compound & space group & case & method & remark & result \\
\hline
Pd(111) on top of corundum-structured Al$_2$O$_3$(01−12) & - & - & ML-r²SCAN+rVV10 with HSE06 band edges & - & n-SBH 4.7 eV \\
Sc$_3$CuTe$_4$As$_4$ & F-43m & - & ML-HSE06 hybrid DFT & - & estimated energy gap 0.4 eV \\
TiGeO3 & R-3 & - & ML-r²SCAN+rVV10 & - & effective mass (holes) 0.5 m_0 \\
B6As & Pmna & - & ML-r2SCAN meta-GGA & - & ε$_∞$ (r2SCAN) 7.4 \\
Os(0001) on top of CoSi$_2$(111) & - & - & ML-r²SCAN+rVV10 & this method failed a lab check & interfacial work of separation 4.3 J/m² \\
ordered Hf$_{4.5}$Zr$_{0.5}$Sc$_2$N$_8$ & P2/m & - & ML-r2SCAN meta-GGA & - & resistivity ρ at 300 K 24 micro-ohm cm \\
two-layer CuBr(OH) slab & - & - & ML-r²SCAN+rVV10 & this method failed a lab check & work of adhesion 0.39 J/m² \\
Fm-3m SnTe(100) on F-43m BP(110) & - & - & ML-r²SCAN+rVV10 with HSE06 band edges & - & VBO (SnTe − BP) 0.8 eV \\
Mn10Co12Sn2Ge8C3 & Imm2 & - & ML-r2SCAN meta-GGA & - & plasma frequency ω$_p$ 2.0 eV \\
LiBa$_2$ReN$_4$ & P2$_1$/m & H at an interstitial site (H$_{i}$), under the most favorable growth conditions for the defect & ML-r²SCAN with HSE06 band edges & further charges may be stable & formation energy with the Fermi level at midgap 0.4 eV \\
β-Al$_{1.5}$In$_{0.5}$O$_3$/β-Al$_{0.75}$Ga$_{1.25}$O$_3$ heterostructure (substrate: β-Al$_{1.25}$In$_{0.5}$Ga$_{0.25}$O$_3$(001)) & - & - & an ML model of a dielectric-dependent hybrid + SOC & this method failed a lab check & VBO (β-Al$_{1.5}$In$_{0.5}$O$_3$ − β-Al$_{0.75}$Ga$_{1.25}$O$_3$) -0.3 eV \\
SrZr$_{0.25}$Ge$_{0.75}$O$_3$/KTa$_{0.75}$Sb$_{0.25}$O$_3$ heterostructure (substrate: LaIn$_{0.25}$Y$_{0.75}$O$_3$(001)) & - & - & an ML model of a dielectric-dependent hybrid + SOC & this method failed a lab check & CBO (KTa$_{0.75}$Sb$_{0.25}$O$_3$ − SrZr$_{0.25}$Ge$_{0.75}$O$_3$) -0.4 eV \\
C$_{12}$H$_{12}$Cl$_2$N$_4$O$_4$Pd & Cc & (010) surface, from the bulk band edges & ML-r2SCAN meta-GGA & - & E$_{vac}$ − E$_{VBM}$ 6.0 eV \\
a-YO$_{1.29}$N$_{0.14}$/SiGe$_3$ heterojunction & - & - & ML-r²SCAN with hybrid band edges & a learned potential made the glass; this method failed a lab check & CBO (Y$_1$O$_{1.29}$N$_{0.14}$ minus SiGe$_3$) 1.9 eV \\
Ca$_2$TiSnSi$_2$O$_{10}$ & P-1 & Li incorporated on the Ca sublattice (Li$_{Ca}$) & ML-r²SCAN with HSE06 band edges & further charges may be stable & trap level E$_t$ − E$_v$ (0/−1) 1.5 eV \\
WRe3C2 & P-6m2 & - & ML-r²SCAN, from the Fermi surface & - & average unscreened plasma frequency 4.1 eV \\